Neural-network predictions (not calculations)

Calculations on a Ta substitutional on U (Ta$_{\mathrm{U}}$) in tetragonal K$_{2}$UO$_{4}$ (potassium monouranate) in I4/mmm with ML-HSE (remark: further charges may be stable) yield a transition level below conduction band (0/-1) of 2.4 eV.
With ML-r²SCAN with HSE06 band edges, we obtain for a Ni substitutional on O (Ni$_{\mathrm{O}}$) in tetragonal C$_{18}$H$_{30}$Ag$_{6}$N$_{4}$O$_{18}$S$_{2}$ in I4/m (remark: further charges may be stable) a transition level below conduction band (0/-1) of 1.6 eV.
With ML-DD-RSH-CAM, we obtain for a native O interstitial (O$_{\mathrm{i}}$) in monoclinic Ra$_{2}$SiO$_{4}$ in P2$_{1}$/c (remark: further charges may be stable) a transition level below conduction band (0/-1) of 3.8 eV.
Calculations on interstitial H in Li2TaNbO6 in R3 with ML-HSE (remark: further charges may be stable) yield a transition level below conduction band (0/-1) of 0.5 eV.
Calculations on a vanadium substitutional on Sn in orthorhombic Sr$_{2}$Sn in Pnma with ML-r²SCAN with HSE06 band edges (remark: further charges may be stable) yield a transition level below conduction band (0/-1) of 0.1 eV.
With ML-DD-RSH-CAM, we obtain for a Mg substitutional on Y (Mg$_{\mathrm{Y}}$) in triclinic YPSe$_{3}$S in P$\bar{1}$ (remark: further charges may be stable) a transition level below conduction band (0/-1) of 1.4 eV.
Calculations on a F substitutional on O (F$_{\mathrm{O}}$) in tetragonal BaSr$_{4}$Au$_{2}$O$_{8}$ in I4/mmm with ML-r²SCAN with HSE06 band edges (remark: further charges may be stable) yield a transition level below conduction band (0/-1) of 0.9 eV.
With ML-DD-RSH-CAM, we obtain for Fe on Be's site in Ag2BeSiSe4 in I-4 (remark: further charges may be stable) a transition level below conduction band (0/-1) of 0.3 eV.